A fitted model's guesses for possibly hypothetical materials (not simulated directly).

formula	space group	case	method	remark	result
a-W–Si–Se (5 at.% W, 29 at.% Si and 66 at.% Se)	-	-	ML-r2SCAN+rVV10	a learned potential made the glass	Young's modulus (Y) 13.9 GPa
rhombohedral SrHf$_{3}$Sb$_{4}$	No. 166	(01$\bar{1}$8) facet	ML-r²SCAN	-	vacuum work function 3.83 eV